# Approximate values from a learned model for materials that may not exist (not calculations)

* Co72Zr17Si11 glass: ML-r²SCAN (remark: a learned potential made the glass) per-atom formation energy -0.14 eV per atom
* Mg8Zn2Ir4W2Au13 (P3m1): ML-r²SCAN ΔH_f -0.34 eV per atom
* interface of KSb0.75Nb0.25O3 with LaScO3 grown on BaSn0.75Ti0.25O3(001): an ML model of a dielectric-dependent hybrid + spin-orbit coupling (remark: this method failed a lab check) VBO (KNb0.25Sb0.75O3 − LaScO3) -0.27 eV
* V2Ga5 on CdSe(000-1): ML-r²SCAN interface energy 0.88 J m⁻²
* (311) cubic InAuAgMg surface (F-43m): ML-r²SCAN vacuum work function 4.16 eV
* face-centered cubic gold, dilute limit of Si doping: ML-r²SCAN E_sol relative to the pure solute element 0.98 eV
* monolayer GaSe on Cd(0001): ML-r2SCAN+rVV10 unrelaxed work of separation W_sep 0.34 J m⁻²
* amorphous (SiO2)0.614(Al2O3)0.307(TiO2)0.078: an ML model of a learned potential specific mass 2.50 g/cm3
* (117) orthorhombic Fe4Pt surface (Fmmm): ML-r²SCAN vacuum work function 4.70 eV
* amorphous B73Ir15P12: ML-r²SCAN (remark: a learned potential made the glass) gravimetric density 7.69 g/cm3
* monolayer PbI2 on a NbSe2 electrode: ML-r2SCAN+rVV10 with HSE06 band edges (remark: this method failed a lab check) φ_Bn 1.51 eV
* trigonal MoFeF6 (P-3m1): ML-HSE estimated band-gap energy 1.50 eV